Machine-learning estimates for real and hypothetical materials:

crystal; functional; remark; result
Ge0.46875Si0.53125/Ga0.5625Al0.4375As heterojunction, strained to Ge (001); ML-HSE06 with spin–orbit coupling; this method failed a lab check; conduction-band offset (Al0.4375Ga0.5625As minus Si0.53125Ge0.46875) 0.56 eV
Al0.75In0.25Sb/InAs heterojunction, strained to InP (001); ML-HSE06 with spin–orbit coupling; this method failed a lab check; conduction-band offset (InAs minus In0.25Al0.75Sb) -1.01 eV